Surrogate-model predictions

ML-predicted r²SCAN+rVV10 gives I4/mcm Nb5Si3(110) on F-43m BeS(110) (remark: this method failed a lab check: work of separation) an ideal work of separation of 1.67 J m⁻². ML-predicted r²SCAN+rVV10 predicts that P63/mmc CrSb(0001) on P21/m MoTe2(001) has an ideal work of separation of 1.02 J m⁻². ML-predicted r²SCAN+rVV10 predicts that the TiRu(100)/ZnTe(100) interface (remark: this method failed a lab check: work of separation) has an ideal work of separation of 2.08 J m⁻². ML-predicted r²SCAN+rVV10 gives the K2SnCl6(100)/SrSe(100) interface an ideal work of separation of 0.23 J m⁻². ML-predicted r²SCAN+rVV10 gives the ZrN(100)/NbP(001) interface an ideal work of separation of 5.12 J m⁻². ML-predicted r²SCAN+rVV10 predicts that the YGe3(010)/Mo(110) interface has an ideal work of separation of 4.2 J m⁻². ML-predicted r²SCAN+rVV10 gives the MoC(10-10)/W2B(101) interface an ideal work of separation of 5.36 J m⁻². ML-predicted r²SCAN+rVV10 predicts that the Zr3Te(100)/Si3Ge(110) [diamond structure (100)] interface (remark: this method failed a lab check: work of separation) has an ideal work of separation of 3.34 J m⁻². ML-predicted r²SCAN+rVV10 predicts that Cmcm Y3Ge4(001) on P63/mmc PtSb(10-11) has an ideal work of separation of 2.48 J m⁻². ML-predicted r²SCAN+rVV10 gives the K2O(110)/LiO(11-20) interface an ideal work of separation of 1.43 J m⁻². ML-predicted r²SCAN+rVV10 gives the NdSe(100)/Y2C(10-14) interface an ideal work of separation of 1.12 J m⁻². ML-predicted r²SCAN+rVV10 gives Zr(0001) in contact with trigonal boria-type B2O3(01−11) (remark: this method failed a lab check: a work of adhesion's change between two substrates) an ideal work of separation of 1.21 J m⁻². ML-predicted r²SCAN+rVV10 gives the Zr2InN(0001)/YPd3(100) interface an ideal work of separation of 4.7 J m⁻². ML-predicted r²SCAN+rVV10 predicts that the Ta4AlC3(0001)/Bi(0001) interface has an ideal work of separation of 1.52 J m⁻². ML-predicted r²SCAN+rVV10 predicts that the Hf2S(0001)/Mg2V2O7(001) interface (remark: this method failed a lab check: work of separation) has an ideal work of separation of 3.13 J m⁻². ML-predicted r²SCAN+rVV10 gives the VTc(111)/LuNbO4(010) interface (remark: this method failed a lab check: work of separation) an ideal work of separation of 1.56 J m⁻².